Properties predicted by machine learning for known or invented materials (not simulated directly):

compound & symmetry & method & elastic constant C$_{33}$ [GPa] \\
\hline
Cr$_2$TcO$_6$ & #136 & ML-r2SCAN+U & 466 \\
ZnScVO$_4$ & #74 & ML-r2SCAN+U & 250 \\